crystal; space group; system; functional; result
thallium zirconium tin sulfide Tl2ZrSnS4; C2/c, monoclinic; temperature: 300 K; ML-r2SCAN meta-GGA; κ_lat (grain size 100 nm) 0.63 W/m·K
Co9Ga2GeN2; P3m1, trigonal; -; ML-r2SCAN meta-GGA; site magnetic moment (max.) 1.57 μB